| formula | space group | case | functional | remark | result |
|---|---|---|---|---|---|
| Sc4Sb3S | Cmmm | (201) surface | ML-r2SCAN+rVV10 | - | specific surface energy 0.67 J m-2 |
| monolayer phosphorene on Cu3Au(111) | - | - | ML-r2SCAN+rVV10 with HSE06 band edges | this method failed a lab check | electron Schottky barrier 0.45 eV |
| AsNdOZn | R-3m | - | ML-r2SCAN | - | me* 0.55 m_e |
| As2MgSSe3 | Cccm | - | ML-r2SCAN | - | me* 0.197 m_e |
| PbSn0.5Ti0.5O3/Ba0.5Pb0.5TiO3 heterojunction, (001) orientation, at the in-plane lattice constant of Ba0.5Ca0.5Hf0.75Ge0.25O3 | - | - | an ML model of a dielectric-dependent hybrid+SOC | this method failed a lab check | conduction-band offset (Ba0.5Pb0.5TiO3 minus PbSn0.5Ti0.5O3) -0.52 eV |
| amorphous Mg60Al40 oxide | - | - | ML-r2SCAN+rVV10 | a learned potential made the glass | mass density (ρ) 3.00 g cm⁻³ |
| TiS2/PdSe2 monolayer junction | - | - | ML-r2SCAN+rVV10 | - | rigid work of separation 0.28 J m-2 |
| BaNiO8V2 | P-3 | - | ML-r2SCAN+U | - | me* 9.9 m_e |
| CNb2Tl | R-3m | Nb–Tl antisite pair, charge: 0 | ML-r2SCAN | - | formation energy of a close antisite pair 3.52 eV |
| AsInS2Se2 | P1 | at 300 K | ML-r2SCAN+rVV10 | - | lattice thermal conductivity κ_pure of isotopically pure material 2.36 W m-1 K-1 |
| As3InS3Te3 | Cm | - | ML-r2SCAN+rVV10 | - | me* 0.235 m_e |
| GaAs/ZnCdSe (87.5% Zn) heterojunction, (001) orientation, at the in-plane lattice constant of Al0.125Ga0.875As0.75Sb0.25 | - | - | ML-HSE06+SOC | this method failed a lab check | conduction-band offset (Zn0.875Cd0.125Se minus GaAs) 0.13 eV |